ML-DFT (r2SCAN) predicts that monoclinic ordered SrHf0.4Zr0.6O3 (Cm, no. 8) has an effective mass of holes of 3.20 mₑ.

ML-hybrid DFT (HSE06) predicts that a (114) slab of monoclinic BiAsS3 (P21/c, no. 14) (from the bulk band edges) has an ionisation energy of 6.07 eV.

ML-r²SCAN+rVV10 gives the As(01-12)–ML BiOBr interface an unrelaxed work of separation W_sep of 0.27 J m-2.

ML-DFT (r2SCAN) gives Cs5SbO5 (C2) an E_f of -1.53 eV atom⁻¹.